Q: What does ML-DFT-HSE06 give for hexagonal C4H12Cl4AmP (space group P6_3mc, hexagonal)?
A: The estimated band gap E_g is 3.23 eV.

Task: estimate the ML-RPBE result for the hexagonal Y3Ni2Ca3(10-10) surface (space group P-62m, hexagonal).
Answer: energy of adsorption of CO (GGA-RPBE) -2.07 eV

Q: What does ML-DFT-r2SCAN give for the interface between YPt3 and AlGaN2 (000-1)?
A: The interface energy is 1.42 J/m².

Q: What does ML-HSE06 + SOC give for the junction between SiGe (Ge fraction 0.25) and SiGe (Ge fraction 0.0625), strained to Si (110) (remark: this method failed a lab check)?
A: The ΔE_c (second layer relative to the first layer) is -0.04 eV.

Q: What does ML-r2SCAN with hybrid band edges give for the GaN/amorphous Zr0.6Tm0.4O1.8 interface (remark: a learned potential made the glass; this method failed a lab check; 4f levels left out)?
A: The conduction band offset (barrier for electrons) is 1.46 eV.

Task: estimate the ML-r2SCAN+rVV10 result for the cubic ordered Ba0.6Sr0.4Te0.8Se0.2(100) surface (space group Fd-3m, cubic).
Answer: ionization potential 4.61 eV

Q: What does ML-r2SCAN+rVV10 with HSE06 band edges give for the rutile-structured MgF2 (110)/W (110) interface?
A: The Schottky barrier Φ_n is 2.86 eV.

Q: What does ML-r2SCAN+rVV10 give for a neutral Te vacancy defect in α-gallium germanium telluride (in the tellurium-rich limit)?
A: The E_f is 2.73 eV.

Q: What does ML-r2SCAN with HSE06 band edges give for an O vacancy defect in monoclinic SrMg2O3 (space group P2_1/m, monoclinic) (Δμ at the growth limit of lowest defect ΔH_f) (remark: further charges may be stable)?
A: The formation energy ΔE_f with the Fermi level at the center of the bandgap is 0.22 eV.

Task: estimate the ML-DFT-r2SCAN result for amorphous P37Ti40Si23 (remark: a learned potential made the glass; the modulus is about 15% above a fully relaxed glass's).
Answer: Young modulus 138 GPa

Task: estimate the ML-r2SCAN+rVV10 result for a HgF2 (100)/PtO2 (110) stack (remark: this method failed a lab check).
Answer: work of separation per unit area 2.07 J/m²

Q: What does ML-r2SCAN+rVV10 give for a ScAl3 (100)/Fe (110) stack (remark: this method failed a lab check)?
A: The work of separation per unit area is 3.79 J/m².

Q: What does ML-r2SCAN+rVV10 with HSE06 band edges give for the litharge-structured SnO (001)/CuZn (110) interface?
A: The Schottky barrier Φ_n is -0.26 eV.

Q: What does ML-r2SCAN with HSE06's shift give for amorphous AlHfOxNy (Al:Hf = 53:47, O:N = 95:5) (remark: a learned potential made the glass; this method failed a lab check)?
A: The estimated optical band gap E_g from the Tauc plot is 5.07 eV.

Q: What does ML-r2SCAN+rVV10 with HSE06 band edges give for a La vacancy defect in cubic La2GeS4 (space group Fd-3m, cubic) (Δμ at the growth limit of lowest defect ΔH_f) (remark: further charges may be stable)?
A: The formation energy ΔE_f with the Fermi level at the center of the bandgap is 0.86 eV.

Q: What does ML-DFT-PBEsol give for tetragonal Sr2CaSnO (space group P4/mmm, tetragonal)?
A: The electron-phonon resistivity at 300 K is 43.5 uOhm cm.